Predictions of a model fitted to DFT for possibly hypothetical materials (not simulated directly)

AcPSe [Pnma], (001) surface by ML-r²SCAN+rVV10 -> valence band maximum below the vacuum level 5.1 eV
Pb3GeO5 [P21], V on Pb's site by ML-r²SCAN with HSE06 band edges (remark: further charges may be stable) -> ε(+/0) − Ev 2.4 eV
Ge2CdO2Br2 [C2/m, #12], (001) slab, from the bulk band edges by ML-r²SCAN+rVV10 -> valence band maximum below the vacuum level 6.1 eV
sodium lanthanum selenide NaLaSe2 [R-3m, #166] by ML-r²SCAN+rVV10 (remark: without LO-TO splitting) -> highest phonon wavenumber at q = 0 (without LO–TO splitting) 185 1/cm
BaZnO2 (barium zincate) [P3_121, #152], C-on-O substitution (C_O), at the allowed chemical potentials that minimize its formation energy by ML-r²SCAN with HSE06 band edges (remark: further charges may be stable) -> E_form (EF at midgap) 4.4 eV
ordered Ba0.2Ca0.8Se [C2/m, #12] by ML-r²SCAN+rVV10 -> predicted energy band gap 2.3 eV
amorphous Si55Ti45 oxide by ML-DFT-HSE06 (remark: a learned potential made the glass) -> predicted bandgap energy with band tails included 4.5 eV
Mn-Pd-Al compound MnPdAl [P6_3/mmc, #194] by ML-DFT-r2SCAN -> compression modulus 132 GPa
Ag2TeO4 (silver tellurate) [Pbcn, #60], neutral Ag vacancy (V_Ag), under silver-rich conditions by ML-DFT-r2SCAN -> energy of formation 0.9 eV
junction between InP and In0.9375Al0.0625As0.5P0.5 grown on GaSb(001) by ML-HSE06 with spin–orbit coupling (remark: this method failed a lab check) -> barrier height for holes going from InP to In0.9375Al0.0625As0.5P0.5 -0.1 eV
La-Sc-Pd-Bi compound LaScPd2Bi2 [R3m, #160] by ML-DFT-PBEsol -> compression modulus 88 GPa
TiSe2 contact to 1L MoTe2 by ML-r²SCAN+rVV10 -> energy per unit area to separate the interface into unrelaxed slabs 0.3 J/m²
Al2GeO5 [C2/c, #15], (10-1) slab by ML-DFT-r2SCAN -> valence band maximum below the vacuum level 7.5 eV
Cr4Ga2MoIr2Os [R3m], (02-21) surface by ML-DFT-r2SCAN -> vacuum work function 4.4 eV
yttrium gallium sulfide YGaS3 [P6_3cm, #185] by ML-r²SCANh (remark: without LO-TO splitting) -> highest phonon wavenumber at q = 0 (without LO–TO splitting) 396 1/cm
La-Sn compound La3Sn4 [Cmcm, #63] by ML-DFT-PBEsol -> shear modulus 32 GPa
glassy Al2O3-B2O3-P2O5 (44 mol% B2O3 and 12 mol% P2O5, balance Al2O3) by ML-DFT-r2SCAN (remark: a learned potential made the glass) -> static relative permittivity εr 5.1
Nb-Al-Zn-Ir compound NbAlZnIr3 [P2_1/m, #11] by ML-DFT-r2SCAN -> predicted energy band gap 0.0 eV
SrTiO3 [Pm-3m], (100) surface, from the bulk band edges by ML-DFT-HSE06 -> valence band maximum below the vacuum level 6.1 eV
Cu (copper) [P6_3/mmc, #194], dilute Sc dopant by ML-DFT-r2SCAN -> impurity solution energy relative to its pure element -0.1 eV
Y4Al3CrO12 [Pmc21] by ML-DFT-r2SCAN -> heat of formation -3.5 eV/atom
Rb3AsTe3 [C2/c, #15], (10-1) slab, from the bulk band edges by ML-DFT-HSE06 -> valence band maximum below the vacuum level 4.3 eV
InLaTeO6 [P312, #149], neutral Te vacancy (V_Te), under tellurium-rich conditions by ML-DFT-r2SCAN -> energy of formation 10.9 eV
glassy HfO2-ZrO2-Al2O3 (41.1 mol% ZrO2 and 11.1 mol% Al2O3, balance HfO2) by ML-r²SCAN+rVV10 (remark: a learned potential made the glass) -> density (d) 7.0 g/cc
TiZn3 on top of GaAs (100) by ML-r²SCAN with HSE06 band edges (remark: this method failed a lab check) -> n-type SBH 0.5 eV
VNi4Pd3 [I4/mmm], (110) surface by ML-DFT-r2SCAN -> γ_surf 2.0 J/m²
barium zinc tin germanide Ba2Zn2SnGe [P-6m2, #187], (11-20) slab by ML-RPBE -> RPBE-calculated hydrogen adsorption energy ΔE_H* -0.3 eV
cadmium beryllium sulfide CdBeS2 [Pna2_1, #33], (100) slab by ML-DFT-r2SCAN -> γ_surf 0.5 J/m²
TaN on top of Ge (100) by ML-r²SCAN with HSE06 band edges (remark: this method failed a lab check) -> n-type SBH 0.7 eV
V-Mo-Pt compound VMoPt4 [P4/mmm, #123] by ML-DFT-r2SCAN -> predicted energy band gap 0.0 eV
film of wurtzite-stannite Cu2ZnSiS4 (010) on SiO2 (001) (P4_12_12) by ML-r²SCAN+rVV10 with HSE06 band edges -> barrier height for holes going from Cu2ZnSiS4 to SiO2 3.3 eV
bilayer NbNiS2 by ML-r²SCAN+rVV10 (remark: this method failed a lab check) -> work of separation 0.39 J/m²